formula  symmetry  theory  imaginary part of the dielectric constant due to interband transitions at 3 eV
Mg9Fe2Ca  P6/mmm  ML-r2SCAN meta-GGA  10
OsN6  P4/mmm  ML-r2SCAN meta-GGA  3.8
AgRh2Ba5  I4/mcm  ML-r2SCAN meta-GGA  9
Ru7Si8  P1  ML-r2SCAN meta-GGA  16